Estimates for ideal, clean interfaces

## calcium ferrite-type SrIn₂O₄(001) with a tetragonal TaP(101) overlayer
estimated r²SCAN+rVV10 results
remark: this method failed a lab check: work of separation
work of separation: 1.5 J/m²

## film of Cu(001) on fluorite-structured CeO₂(110)
estimated r²SCAN+rVV10 results
remark: this method failed a lab check: a work of adhesion's change between two substrates
work of separation: 1.3 J/m²